ML-r2SCAN+rVV10 gives trigonal Li2AgF3 (P-3m1) a shear modulus G of 28.3 GPa.